Va<sub>Nb</sub> in NaNb<sub>3</sub>O<sub>8</sub> (Cmcm, no. 63) was studied in ML-r2SCAN with HSE06 band edges (remark: further charges may be stable), where its donor level (+1/0) above E<sub>v</sub> equals 1.06 eV.
Cs4(CN)Cl3 (Cm) was studied in ML-r²SCAN, where its heat of formation equals -1.60 eV/atom.
The (001) surface of Zn3Bi6BP3O24 (Pnma) was studied in ML-r²SCAN, where its surface formation energy equals 0.67 J/m².
Within ML-r2SCAN on a learned potential's paths, interstitial N diffusion in ZrTi<sub>5</sub>Fe<sub>4</sub>N<sub>12</sub> (P4mm, no. 99) (path: the easiest) is found to have a migration energy of 1.29 eV.
Within ML-r2SCAN+rVV10 with HSE06 band edges, S on Y's site in LiYNpS4 (Imma) (in the growth that favours it most) (remark: further charges may be stable) is found to have an energy of defect formation with the Fermi level at the gap centre of 2.30 eV.
Within ML-r2SCAN on a learned potential's paths, interstitial Sr diffusion in Sr<sub>3</sub>CO (Pm-3m, no. 221) (ion charge: 2, path: the easiest) is found to have a migration energy of 0.20 eV.
Va<sub>Rh</sub> (q = 0) in fcc Rh (μ_Rh at the Rh-rich limit) was studied in ML-r²SCAN, where its energy of formation equals 1.87 eV.
Va<sub>Hf</sub> (q = 0) in Ba<sub>2</sub>Sr<sub>2</sub>Hf<sub>3</sub>TiO<sub>12</sub> (I4mm, no. 107) (μ_Hf at the Hf-rich limit) was studied in ML-r²SCAN, where its energy of formation equals 15.69 eV.
C<sub>12</sub>H<sub>12</sub>Br<sub>2</sub>CdP<sub>2</sub>O<sub>2</sub> (P-1, no. 2) was studied in ML-r2SCAN and r2SCAN+rVV10, where its optical dielectric constant equals 3.13.
Within ML-HSE06, Zr<sub>4</sub>NbS<sub>12</sub>SbO<sub>48</sub> (Cc, no. 9) is found to have a predicted band-gap energy of 3.73 eV.
Within ML-r²SCAN, amorphous W50Ga25Fe16B9 (remark: a learned potential made the glass) is found to have a formation energy per atom (E<sub>form</sub>) of 0.26 eV/atom.
Within ML-r2SCAN+rVV10, amorphous Ta oxynitride with 10% N (remark: a learned potential made the glass) is found to have a gravimetric density of 7.87 g/cm3.
Within ML-r2SCAN+rVV10, Ta2Co2GaSb (I-42d) (at 300 K) is found to have a k<sub>L</sub> (no isotope scattering) of 18.8 W/m·K.
Within ML-r²SCAN, the amorphous SiO<sub>2</sub>/HfO<sub>2</sub> interface modified by an oxide layer of 50 at.% V and 50 at.% Pa on a cation basis (remark: a learned potential made the glass; this method failed a lab check; the HfO2 is largely crystalline) is found to have a V<sub>th</sub> shift of -0.261 V.
a-Si<sub>21.9</sub>B<sub>15.6</sub>W<sub>1.6</sub>O<sub>39</sub>N<sub>21.9</sub> was studied in ML-r²SCAN (remark: a learned potential made the glass), where its dielectric constant κ (static) equals 5.03.
a-Si<sub>28.8</sub>B<sub>7.6</sub>O<sub>52.8</sub>N<sub>10.8</sub> was studied in ML-r2SCAN+rVV10 (remark: a learned potential made the glass), where its gravimetric density equals 2.25 g/cm3.